Surrogate-model predictions

ZrRu (111)/Mo2C (010); estimated r²SCAN+rVV10; ideal work of separation: 4.72 J/m2
CuSe2 (010)/Tm2O2S (01-11); estimated r²SCAN+rVV10 (remark: this method failed a lab check: work of separation); ideal work of separation: 0.46 J/m2
Pm-3m SrTl(100) on Fm-3m Pt(110); estimated r²SCAN+rVV10; ideal work of separation: 3.64 J/m2
RuO2 (100)/SrS (100); estimated r²SCAN+rVV10 (remark: this method failed a lab check: work of separation); ideal work of separation: 0.69 J/m2
Pm-3m PrCd(110) on Fm-3m K2Se(110); estimated r²SCAN+rVV10 (remark: this method failed a lab check: work of separation); ideal work of separation: 0.79 J/m2
Rh (110)/Cu3Al (021); estimated r²SCAN+rVV10; ideal work of separation: 4.03 J/m2
TaN (10-10) (P-6m2)/orthorhombic BaTiO3 (100); estimated r²SCAN+rVV10 (remark: this method failed a lab check: work of separation); ideal work of separation: 2.01 J/m2
YCu5 (10-10)/PaIr3 (100); estimated r²SCAN+rVV10; ideal work of separation: 4.35 J/m2
Al (111)/monoclinic HfZrO4 (001) [ferroelectric hafnia (100)]; estimated r²SCAN+rVV10 (remark: this method failed a lab check: work of separation); ideal work of separation: 1.18 J/m2
Nb3B4 (101)/Pt2Si (101); estimated r²SCAN+rVV10; ideal work of separation: 3.49 J/m2
ThTe (110)/BeTe (100); estimated r²SCAN+rVV10 (remark: this method failed a lab check: work of separation); ideal work of separation: 1.25 J/m2
Zn (0001)/Ti-terminated Ti2SC (0001) (211 MAX structure); estimated r²SCAN+rVV10 (remark: this method has passed no lab check, and failed one on pairs that react); ideal work of separation: 3.33 J/m2
WN (10-12)/W2B (001); estimated r²SCAN+rVV10; ideal work of separation: 5.85 J/m2
FePt (001)/XeF4 (10-2); estimated r²SCAN+rVV10 (remark: this method failed a lab check: work of separation); ideal work of separation: 5.09 J/m2
Fm-3m YSe(100) on P4/mmm CuAu(101); estimated r²SCAN+rVV10; ideal work of separation: 1.8 J/m2
BeSe (110)/CaWO4 (001); estimated r²SCAN+rVV10; ideal work of separation: 0.6 J/m2
Y3Ge5 (011)/SrTiO3 (100); estimated r²SCAN+rVV10 (remark: this method failed a lab check: work of separation); ideal work of separation: 1.91 J/m2
P4/mmm BaNb4O6(001) on Fm-3m ZrN(100); estimated r²SCAN+rVV10; ideal work of separation: 1.44 J/m2
TiSi2 (010) (Fddd)/Nb4N5 (100); estimated r²SCAN+rVV10; ideal work of separation: 2.37 J/m2
Im-3m W(110) on R-3c Ga2O3(10-11); estimated r²SCAN+rVV10 (remark: this method failed a lab check: work of separation); ideal work of separation: 2.77 J/m2
Co2FeSi (100)/Bi2TeO5 (100); estimated r²SCAN+rVV10 (remark: this method failed a lab check: work of separation); ideal work of separation: 1.59 J/m2
HoRh (110)/PdAs2 (100); estimated r²SCAN+rVV10; ideal work of separation: 2.57 J/m2
LuMg (111)/GeSe (100); estimated r²SCAN+rVV10 (remark: this method failed a lab check: work of separation); ideal work of separation: 2.65 J/m2
ScSi (010)/NdPt2 (110); estimated r²SCAN+rVV10; ideal work of separation: 3.21 J/m2
Tl (0001)/RuP2 (010); estimated r²SCAN+rVV10 (remark: this method failed a lab check: work of separation); ideal work of separation: 1.21 J/m2
InSbS3 (001)/ε-GaSe (0001); estimated r²SCAN+rVV10; ideal work of separation: 0.2 J/m2
RuAl (110)/NaTaO3 (010) (orthorhombic perovskite structure); estimated r²SCAN+rVV10 (remark: this method failed a lab check: a work of adhesion's change between two substrates); ideal work of separation: 0.79 J/m2
HfMo2 (111)/Li2O (111); estimated r²SCAN+rVV10 (remark: this method failed a lab check: work of separation); ideal work of separation: 1.63 J/m2
Pm-3m Na3OCl(110) on P-62m NaO(10-10); estimated r²SCAN+rVV10; ideal work of separation: 1.21 J/m2
LaOF (100)/CdBr2 (0001); estimated r²SCAN+rVV10; ideal work of separation: 0.32 J/m2
PdCoO2 (01-15)/Hf3Al3C5 (0001); estimated r²SCAN+rVV10; ideal work of separation: 3.69 J/m2
V3Si (110)/BeO (11-20); estimated r²SCAN+rVV10 (remark: this method failed a lab check: work of separation); ideal work of separation: 1.84 J/m2